# Approximate values from a learned model for real and hypothetical materials

Formula & Space group & System & Method & Remark & Result \\
\hline
YC2 on CdS(0001) & - & - & ML-r²SCAN & - & interface energy E$_{int}$ -1.6 J m⁻² \\
V$_2$Ni$_3$S$_8$ & No. 55 & point defect Ni$_\text{V}$ & ML-HSE & further charges may be stable & (0/1−) CTL above the VBM 0.8 eV \\